Surrogate-model predictions

Q: What does ML-estimated r2SCAN+rVV10 give for the hexagonal C(0001)/CsCl-type TbZn(110) interface?
A: The ideal work of separation (W_sep) is 1.09 J/m2.

Task: estimate the ML-estimated r2SCAN+rVV10 result for Pnnm Ti2Se(110) on F-43m ZnS(110) (remark: this method failed a lab check: work of separation).
Answer: ideal work of separation (W_sep) 2.12 J/m2